Predictions of a model fitted to DFT for real and hypothetical materials:

We ran ML-r2SCAN on Zn₃₅Cu₇Pd₃₃Au (Cc) and found that its spectral extent of optical hyperbolicity is 0.00 eV.
When Sc₂ZnFe₁₀Pd₁₄Au₂ (P2) is calculated with ML-r2SCAN, the spectral extent of optical hyperbolicity is 0.00 eV.
We ran ML-r²SCAN+rVV10 on La₆SbTe₅ (Cmmm) and found that its spectral extent of optical hyperbolicity is 0.00 eV.
When Cr4Mn5V (Imm2) is calculated with ML-r2SCAN, the spectral extent of optical hyperbolicity is 0.00 eV.
We ran ML-r2SCAN on Ti7Al (P-6m2) and found that its spectral extent of optical hyperbolicity is 0.00 eV.
We ran ML-r2SCAN on Zr2MnPdIr2Al2 (P-4m2) and found that its spectral extent of optical hyperbolicity is 0.00 eV.
We ran ML-r2SCAN on Ti₂PdZn₃ (I4/m) and found that its spectral extent of optical hyperbolicity is 0.00 eV.
We ran ML-r2SCAN on Pd₂AuTe₃ (P3̄m1) and found that its spectral extent of optical hyperbolicity is 0.00 eV.
When NiRu (Cmcm) is calculated with ML-r2SCAN, the spectral extent of optical hyperbolicity is 0.00 eV.
We ran ML-r2SCAN on CoPtSi₂ (P4/mmm) and found that its spectral extent of optical hyperbolicity is 0.00 eV.
We ran ML-r2SCAN on Ni₅Ag₅Mo₂Os₆Ru₆ (Cmmm) and found that its spectral extent of optical hyperbolicity is 0.00 eV.
When BiV₂Pt (Ama2) is calculated with ML-r2SCAN, the spectral extent of optical hyperbolicity is 0.00 eV.